# A fitted model's guesses for real and hypothetical materials (not first-principles results)

compound; space group; method; r2SCAN Eg w/ SOC [eV]
Cs2TiVN3O13; Pnnm; ML-r2SCAN + SOC; 2.80
RaH2; P63/mmc; ML-r2SCAN + SOC; 2.50
Fr2Cd2Te2S; C2/m; ML-r2SCAN + SOC; 1.78
YNbO4; I41/a; ML-r2SCAN + SOC; 4.39